Estimates for ideal, clean interfaces

We ran surrogate r²SCAN+rVV10 on Pbam Bi2Al4O9(010) on Pa-3 SrN2O6(110) and found that its interfacial work of separation is 0.3 J m-2. When the rhombohedral Sb (0001)/B2 TmTl (100) interface is calculated with surrogate r²SCAN+rVV10, the interfacial work of separation is 1.8 J m-2.